According to ML-r2SCAN meta-GGA, the (010) surface of Cs3GeO3(NH2) (P-1) (from the bulk band edges) has an electron affinity of -0.35 eV. At the ML-r2SCAN meta-GGA level, Au3GaPt4 (Cm) shows a width of the photon-energy range with hyperbolic dispersion of 0.000 eV. At the ML-r2SCAN with spin–orbit coupling level, Zn2BeO3 (Cc) shows an α (VB spin splitting) of 0.0616 eV Å. At the ML-r2SCAN meta-GGA level, Ba2SrGe2OS6 (P-421m) shows a largest phonon band gap of 197 cm^-1. According to ML-r2SCAN meta-GGA, Nd6Ga15Cu9GeW3 (P-4m2) has a constant-volume specific heat capacity at 298 K of 0.258 kJ/(kg K). At the ML-r2SCAN meta-GGA level, MnFePd14 (P4/mmm) shows a mass density of 11.2 g/cc. According to ML-r2SCAN meta-GGA, GeCuO3 (Pnma) (T = 300 K) has a 100 × τ_4ph⁻¹/τ_total⁻¹ for heat-carrying modes of 6.7. According to ML-r2SCAN meta-GGA, NiSbMoRuS4 (P-3m1) has a mass density of 5.74 g/cc.